Estimates, from a fitted model

For each compound: ML-estimated formation enthalpy [eV/atom]; ML-estimated thermal conductivity [W/m·K]; ML-estimated rigidity modulus [gigapascals]; ML-estimated volume per atom [Å³/atom]
Tl2OCl4 (#123): -0.83 0.70 8.0 26.2
Cs2NaPrCl6: -2.49 0.66 10.6 32.2
Lu2Bi4Se9: -0.85 0.88 21.1 27.6
Ge4H2Os3O15: -1.44 4.43 44.9 12.03
MnSi6: -0.10 9.3 98 14.58
MgK2Br2O: -2.13 1.10 14.5 24.9
CaVN2: -1.30 10.2 85 12.08
MgPbBr2Cl4: -1.26 0.75 8.2 28.6
MgH2SeO5: -1.51 2.73 31.4 10.55
Sr3Co6Zn2Ge7: -0.39 14.1 47.6 17.79
HTi2(PO4)3: -2.65 3.49 44.7 12.34
EuCoO3 perovskite: -2.41 5.7 84 10.75
iridium tetrafluoride: -1.48 3.33 16.1 12.98
MgSb2S4: -0.67 1.41 14.9 24.1
Mn2Te: -0.23 3.58 21.5 18.93
ZnCS3: -0.33 1.66 14.9 19.49
Ag2OsF6: -1.56 1.12 11.0 14.47
Sb10H8: 0.15 4.36 9.7 21.0
Si2Pd (#142): -0.34 29.3 47.4 15.38
Al7O10: -3.49 35.9 167 8.50
InCl3: -1.40 1.69 7.8 26.5
Sm3MnO8: -3.01 2.25 57 13.04
scandium monoxide: -3.18 36.9 108 11.30
LiIO2F2 (#29): -1.53 0.89 15.9 13.66
F2HTl: -1.70 0.74 6.8 15.92
indium dihydride (#225): 0.23 8.8 11.0 15.32
Ta5NiCo4 (#229): -0.23 14.0 84 14.27
Cs2BeCl4: -2.16 0.71 6.4 31.5
La5P4 (#62): -1.55 2.87 36.6 26.6
CeHf3: -0.06 12.1 36.3 24.8
RbCrO2: -2.09 3.66 68 13.10
ErH9N3Cl3: -0.91 1.41 12.1 12.07